Estimated by a model fitted to DFT

* Li(110)/FeB-structured HfSi(111) stack: ML-predicted r2SCAN+rVV10 (remark: this method has passed no lab check, and failed one on pairs that react) interface separation energy 1.9 J/m2
* Pm-3m HoTl(100) on Fm-3m BaO(100): ML-predicted r2SCAN+rVV10 (remark: this method failed a lab check: work of separation) work of separation per unit area 1.8 J/m2